Compound	Functional	Remark	Work of separation per unit area [J m⁻²]
monoclinic HfO₂(101̄)/orthorhombic SrCaSn(100)	ML-r2SCAN+rVV10	this method failed a lab check	1.40
cubic TiN(100)/orthorhombic Ca₂Ga₂O₅(010), lattice match 2	ML-r2SCAN+rVV10	this method failed a lab check	1.49